Estimates for ideal, clean interfaces

## Co(0001) on ZrC(001) (rock salt structure)
surrogate r²SCAN+rVV10 results
remark: this method has passed no lab check, and failed one on pairs that react
work of separation: 3 J/m²

## Ta3N5(001)/NaErS2(10-14) stack
surrogate r²SCAN+rVV10 results
work of separation: 1.1 J/m²

## TiW(100) [bcc (100)]/LiGa(100) stack
surrogate r²SCAN+rVV10 results
work of separation: 3.1 J/m²

## AgMg(110)/wurtzite-type ZnO(10−10) interface
surrogate r²SCAN+rVV10 results
remark: this method failed a lab check: a work of adhesion's change between two substrates
work of separation: 1.4 J/m²

## P63/mmc TaS2(0001) on I4/mcm CuAl2(110)
surrogate r²SCAN+rVV10 results
work of separation: 1.2 J/m²

## Mo2N(101)/PtGe2(110) stack
surrogate r²SCAN+rVV10 results
work of separation: 3.8 J/m²

## MoGe2(101)/Zr3Si(100) stack
surrogate r²SCAN+rVV10 results
work of separation: 3.7 J/m²

## YGe3(010)/K(110) stack
surrogate r²SCAN+rVV10 results
work of separation: 1.2 J/m²

## SrTiN2(001)/AgBr(100) stack
surrogate r²SCAN+rVV10 results
work of separation: 1.3 J/m²

## Mo2GaC(0001)/CoGa(111) stack
surrogate r²SCAN+rVV10 results
work of separation: 4.9 J/m²

## TiAl(101)/Ru-terminated caesium chloride-type RuSi(111) interface
surrogate r²SCAN+rVV10 results
remark: this method has passed no lab check, and failed one on pairs that react
work of separation: 4 J/m²

## Ni(001) on Sc2Si2O7(110) (thortveitite structure)
surrogate r²SCAN+rVV10 results
remark: this method failed a lab check: a work of adhesion's change between two substrates
work of separation: 1.2 J/m²

## I-42d ZnSiAs2(110) on I-42d MgSiAs2(110)
surrogate r²SCAN+rVV10 results
work of separation: 1 J/m²

## Pm-3m BaMoO3(111) on Fm-3m NaCl(110)
surrogate r²SCAN+rVV10 results
remark: this method failed a lab check: work of separation
work of separation: 0.8 J/m²

## NaInS2(10-14)/Li2S(110) stack
surrogate r²SCAN+rVV10 results
work of separation: 0.8 J/m²

## Fm-3m Ir2P(110) on Pnma MoO3(100)
surrogate r²SCAN+rVV10 results
remark: this method failed a lab check: work of separation
work of separation: 1 J/m²

## RbLuSe2(0001)/BaAu2P4(001) stack
surrogate r²SCAN+rVV10 results
work of separation: 0.4 J/m²

## Nb2GaC(0001)/ZnO(10-10) stack
surrogate r²SCAN+rVV10 results
remark: this method failed a lab check: work of separation
work of separation: 3.2 J/m²

## Ce(111)/N-terminated TaN(0001) (tungsten carbide type) interface
surrogate r²SCAN+rVV10 results
remark: this method has passed no lab check, and failed one on pairs that react
work of separation: 5.6 J/m²

## AgYTe2(001)/AcOBr(001) stack
surrogate r²SCAN+rVV10 results
work of separation: 0.2 J/m²

## Ir3Si(101)/NiTiO3(10-11) stack
surrogate r²SCAN+rVV10 results
remark: this method failed a lab check: work of separation
work of separation: 1.9 J/m²

## Fe(111)/Mo3Ga(100) stack
surrogate r²SCAN+rVV10 results
work of separation: 4.7 J/m²

## ThTe(111)/Ir(111) stack
surrogate r²SCAN+rVV10 results
work of separation: 4 J/m²

## Pd(110)/YP(100) stack
surrogate r²SCAN+rVV10 results
work of separation: 3.1 J/m²

## Ag(001) on N-ended Ta2N(0001) (ε-Fe2N structure)
surrogate r²SCAN+rVV10 results
remark: this method has passed no lab check, and failed one on pairs that react
work of separation: 1.4 J/m²

## Th(111)/CaH2(001) stack
surrogate r²SCAN+rVV10 results
remark: this method failed a lab check: work of separation
work of separation: 1.4 J/m²

## Sb(0001) on C-ended Ti3AlC(111) (antiperovskite structure)
surrogate r²SCAN+rVV10 results
remark: this method has passed no lab check, and failed one on pairs that react
work of separation: 1.3 J/m²

## Bi2O2Se(112)/RbSmO2(10-11) stack
surrogate r²SCAN+rVV10 results
work of separation: 0.9 J/m²

## YPt3(110)/TaRu(110) stack
surrogate r²SCAN+rVV10 results
work of separation: 5 J/m²

## Fm-3m LiCl(100) on C2/c GdNbO4(110)
surrogate r²SCAN+rVV10 results
work of separation: 0.7 J/m²

## hexagonal Co(0001)/MoGe2(001) stack
surrogate r²SCAN+rVV10 results
work of separation: 3.5 J/m²

## Pa-3 PdSb2(100) on Fm-3m PaAs(100)
surrogate r²SCAN+rVV10 results
work of separation: 1.4 J/m²